# Approximate values from a learned model

When orthorhombic GaTi3N [Cmcm, No. 63] is calculated with ML-r²SCAN, the predicted electronic band gap is 0.0 eV.
We ran ML-r²SCAN on Y3FeNi4Bi2Au8 [P63mc] and found that its predicted electronic band gap is 0.0 eV.